Estimates, from a fitted model

# ML-estimated Debye temperature Θ_D [kelvins]; ML-estimated temperature of fusion [K]; ML-estimated heat of formation [eV/atom]
Sc0.05Er2.95Hg0.5SiS7, 275, 1524, -1.75
Be6GaN5, 1067, 1957, -1.14
RbWO3, 468, 1825, -2.23
La2Re3Ge5, 287, 1789, -0.49
Fe2Mo3Si, 457, 1843, -0.21
Zn0.6Pt1.4, 270, 1517, -0.39
Li2AgB, 310, 938, -0.11
Sr6Pr3Ag2Ru3O20, 360, 1763, -2.42
Sr3Ge0.7Bi2.3Se8 (Pnma), 196, 1215, -1.13
TiAuSn, 259, 1430, -0.39
TmTiSn, 263, 1931, -0.62
Cu1.026Pd0.054Mn0.93As0.99, 262, 1188, -0.21
Hf3P, 246, 2319, -0.90
FeCu2P, 334, 1162, -0.21
KNiAs3, 222, 1013, -0.34
In3Pb (Pm-3m), 101, 450, -0.05
Ca3SbCl3, 292, 1370, -2.17
Au0.37Pt0.63Te2, 189, 1158, -0.21
AgCu2Se2, 196, 1006, -0.16
BaCo2Sn9, 220, 891, -0.25
AgAs2Y, 280, 1383, -0.82
Yb2Ga8Pd, 266, 1066, -0.51
Se12Ge3Si4, 180, 895, -0.46
LuAl4.65Ga7.35, 292, 776, -0.20
EuSn2Rh2, 208, 1555, -0.76
EuSb12Cu4, 215, 895, -0.20
KSN2O8, 251, 469, -0.78
Mg3Sb1.4179As0.0746Bi0.4975Te0.01, 209, 1222, -0.47
ScPPd, 393, 1837, -1.29
Na5Mn6BrCl16, 222, 770, -1.75
Mo5P0.99B2.01, 498, 2396, -0.43
Y2Ni1.71Pd0.19Mg, 276, 1154, -0.39